Estimated by a model fitted to DFT

1. Fm-3m PtIn2(110)/P-43m Cu3NbSe4(110): ML-estimated r2SCAN+rVV10 (remark: this method failed a lab check: work of separation) work of separation 1 J/m2
2. Immm Sr2PdO3(001)/P-3m1 SrMg2As2(0001): ML-estimated r2SCAN+rVV10 work of separation 1.2 J/m2
3. Cmc21 Mg2PN3(100) on F-43m GaAs(100): ML-estimated r2SCAN+rVV10 work of separation 0.9 J/m2
4. Pm-3m ErMg(100)/Cmce Ga(001): ML-estimated r2SCAN+rVV10 work of separation 2.9 J/m2
5. P6_3/mmc Ti3SiC2(0001)/I-42d CuBSe2(103): ML-estimated r2SCAN+rVV10 (remark: this method failed a lab check: work of separation) work of separation 3.1 J/m2
6. Pm-3m ScAl3(100) on P21/m HfTe3(001): ML-estimated r2SCAN+rVV10 work of separation 1.1 J/m2
7. Fm-3m NbC(100)/P6_3/mmc BN(0001): ML-estimated r2SCAN+rVV10 (remark: this method failed a lab check: work of separation) work of separation 0.5 J/m2
8. P4/mbm V3B2(201) on P4/mmm NbIr(110): ML-estimated r2SCAN+rVV10 work of separation 5.4 J/m2